These calculated values have been blurred a little, so none is exact.

The predicted ΔE_v (PtSTe relative to Mo0.25W0.75Te2) for W0.75Mo0.25Te2/PtSTe bilayer (remark: this method failed a lab check: barrier for holes), using approximate r²SCAN+rVV10 with HSE06 band edges, is about -0.3 eV.
Evaluating the ΔE_c (MoSTe relative to WSeTe) for MoSTe on WSeTe with approximate r²SCAN+rVV10 with HSE06 band edges gives about 0.26 eV.
Approximate r²SCAN (VASP, relaxed, k points: 4, spin orbit: False) change in electron barrier height (ΔΦ_B,n) for In substituting for Si in plane 4 (site 4, 4 Si neighbors) at the a-Pt0.50Si0.50/Si interface, sample 3: -0.2 eV.
Our approximate PBE0 estimate of the binding energy (> 0 is attractive) for Mg_Al (q = 0) + Mg_Al (q = +1) → (Mg_Al–Mg_Al) (q = +1) for a Mg–Mg defect pair (MgAl–MgAl) in sapphire (Al2O3) is about -0.04 eV.
The predicted E_seg at the most stable site for Mo alloyed with Rh (T = 400 K), using approximate r²SCAN, is about -1.77 eV.
For the Gibbs free energy of grain boundary segregation for W alloyed with Li (T = 700 K), the approximate r²SCAN value is about -0.86 eV.
The 3D migration energy E_m (upper bound) obtained with approximate r²SCAN for H migration by the interstitial mechanism in TiO2 (P42/mnm, rutile, charge +1) (remark: The test that the top is a first-order saddle didn't settle) is 1.0 eV.
With approximate HSE06 with spin–orbit coupling, the change in electron barrier height (ΔΦ_B,n) for substitutional P on Ge site 4 (4 Ti, 1 Ge and 2 Si neighbors) in the amorphous Ti0.62(Si,Ge)0.38 contact film on Si0.5Ge0.5 (sample 1) is about -0.1 eV.
For a system consisting of a Si–Sr defect pair (SiHf–SrHf) in baddeleyite-type HfO2 (remark: the host may rearrange around Si_Hf–Sr_Hf(+1); a lower state of Si_Hf–Sr_Hf(+1) may be missing; the host may rearrange around Sr_Hf(0)), the approximate HSE06 binding energy (> 0 is attractive) for Si_Hf (q = +1) + Sr_Hf (q = 0) → (Si_Hf–Sr_Hf) (q = +1) is about 1.12 eV.
As for AlN on GaN(0001) with F incorporated interstitially at the interface (2.85×10¹⁴ cm⁻²), the segregation energy from bulk GaN with approximate HSE06 comes out at -0.53 eV.
The approximate r²SCAN binding energy (> 0 is attractive) for P_Te (q = -1) + V_Te (q = 0) → (P_Te–V_Te) (q = -1) for P on Te's site next to a vacancy of Te in zinc-blende CdTe (F-43m) (remark: the host may rearrange around P_Te–v_Te(-1)) is about 0.1 eV.
Note on a largely disordered Hf3Pt gate on a-ZrO2, with 4.5 O/nm² at the interface (remark: a learned potential made the glass): work of separation W_sep without relaxation with approximate r²SCAN is about 4.25 J m-2.
For C on Si's site next to interstitial O in alpha-quartz SiO2 (P3221), the binding energy (> 0 is attractive) for neutral pair from neutral constituents expected from approximate HSE06 is about 1.28 eV.
Note that the approximate r²SCAN+rVV10 with HSE06 band edges ΔE_c (Bi2Te2Se relative to WSi2N4) for Bi2Te2Se/WSi2N4 bilayer is -2.37 eV.
The short answer is that the approximate HSE06 with spin–orbit coupling change in electron barrier height (ΔΦ_B,n) for P substituting for Si in plane 4 (site 1, 4 Si neighbors) at the a-Ti0.33Si0.67/Si interface, sample 3 is -0.99 eV.
